Calculated results with some random noise added

| Crystal | Space group | Case | Theory | Remark | Result |
|---|---|---|---|---|---|
| cubic BN | - | single S atom replacing N as a nearest neighbour of one H atom in an interstitial position | approximate HSE06 | S_N–H_i(+2) is lower with its parts further apart | association energy for S_N(+1) + H_i(+1) → S_N–H_i(+2) -1.29 eV |
| cubic Y2O3 | Ia-3 | V_O-V_Y pair | approximate HSE06 | the host may rearrange around v_O–v_Y(+2) | binding energy of the pair in charge state +2 1.84 eV |
| In0.5Ga0.5As, with In and Ga in alternate (001) planes (the real alloy is mostly random) | - | In vacancy beside Sn at an In site | approximate HSE06 | Sn_In–v_In can rearrange into a lower defect; v_In can rearrange into a lower defect | pair binding energy at total charge -1 0.53 eV |
| zinc-blende CdTe | - | complex of Ga on the Cd sublattice and a single Ag atom replacing Cd at nearest-neighbour separation | approximate HSE06 | - | binding energy in the neutral charge state 1.46 eV |